Formula	Method	Remark	Result
interface of In0.5625Al0.1875Ga0.25As with In0.5625Al0.125Ga0.3125As on GaSb(110)	ML-HSE06 + SOC	this method failed a lab check	conduction band offset of In0.5625Al0.125Ga0.3125As with respect to In0.5625Al0.1875Ga0.25As -0.06 eV
interface of Al0.25Ga0.75As0.25P0.75 with InxAl1−xAs (x = 0.8125) on AlP(110)	ML-HSE06 + SOC	this method failed a lab check	conduction band offset of In0.8125Al0.1875As with respect to Al0.25Ga0.75As0.25P0.75 -0.72 eV
interface of Zn0.75Mg0.25S0.5Se0.5 with Si1−xGex (x = 0.59375) on GaAs(110)	ML-HSE06 + SOC	this method failed a lab check	conduction band offset of Si0.40625Ge0.59375 with respect to Zn0.75Mg0.25S0.5Se0.5 -0.10 eV
interface of InAs1−xPx (x = 0.375) with Zn0.25Mg0.75S0.6875Se0.3125 on In0.8125Al0.1875P(001)	ML-HSE06 + SOC	this method failed a lab check	conduction band offset of Zn0.25Mg0.75S0.6875Se0.3125 with respect to InAs0.625P0.375 0.99 eV
interface of CdS with InAs on In0.375Ga0.625As(001)	ML-HSE06 + SOC	this method failed a lab check	conduction band offset of InAs with respect to CdS -0.22 eV
interface of InAs1−xPx (x = 0.25) with GaSb on GaSb(001)	ML-HSE06 + SOC	this method failed a lab check	conduction band offset of GaSb with respect to InAs0.75P0.25 0.77 eV
interface of AlAs1−xPx (x = 0.1875) with In0.25Al0.75As0.375P0.625 on In0.1875Ga0.8125As(001)	ML-HSE06 + SOC	this method failed a lab check	conduction band offset of In0.25Al0.75As0.375P0.625 with respect to AlAs0.8125P0.1875 0.03 eV
interface of InAs1−xPx (x = 0.75) with Al0.1875Ga0.8125As0.5625Sb0.4375 on InP(001)	ML-HSE06 + SOC	this method failed a lab check	conduction band offset of Al0.1875Ga0.8125As0.5625Sb0.4375 with respect to InAs0.25P0.75 0.40 eV
interface of In0.1875Ga0.8125As0.5625P0.4375 with GaAs1−xPx (x = 0.4375) on InP(110)	ML-HSE06 + SOC	this method failed a lab check	conduction band offset of GaAs0.5625P0.4375 with respect to In0.1875Ga0.8125As0.5625P0.4375 0.08 eV
interface of ZnxCd1−xSe (x = 0.3125) with ZnxMg1−xSe (x = 0.3125) on GaAs(001)	ML-HSE06 + SOC	this method failed a lab check	conduction band offset of Zn0.3125Mg0.6875Se with respect to Zn0.3125Cd0.6875Se 0.88 eV
interface of GaAs with AlAs1−xPx (x = 0.125) on Ge(001)	ML-HSE06 + SOC	this method failed a lab check	conduction band offset of AlAs0.875P0.125 with respect to GaAs 0.01 eV
Al0.9375Ga0.0625Sb/In0.5Al0.375Ga0.125As0.875P0.125 on GaSb(001)	ML-HSE06 + SOC	this method failed a lab check	conduction band offset of In0.5Al0.375Ga0.125As0.875P0.125 with respect to Al0.9375Ga0.0625Sb -0.91 eV
In0.625Al0.375As0.75Sb0.25/AlSb on In0.5Al0.5Sb(110)	ML-HSE06 + SOC	this method failed a lab check	conduction band offset of AlSb with respect to In0.625Al0.375As0.75Sb0.25 1.22 eV
interface of InxGa1−xSb (x = 0.0625) with InAs1−xSbx (x = 0.25) on GaSb(001)	ML-HSE06 + SOC	this method failed a lab check	conduction band offset of InAs0.75Sb0.25 with respect to In0.0625Ga0.9375Sb -0.77 eV
interface of In0.8125Ga0.1875As0.6875P0.3125 with InxGa1−xP (x = 0.1875) on In0.25Al0.75As(001)	ML-HSE06 + SOC	this method failed a lab check	conduction band offset of In0.1875Ga0.8125P with respect to In0.8125Ga0.1875As0.6875P0.3125 0.55 eV
interface of Si1−xGex (x = 0.96875) with AlP on ZnSe0.9375Te0.0625(110)	ML-HSE06 + SOC	this method failed a lab check	conduction band offset of AlP with respect to Si0.03125Ge0.96875 -0.22 eV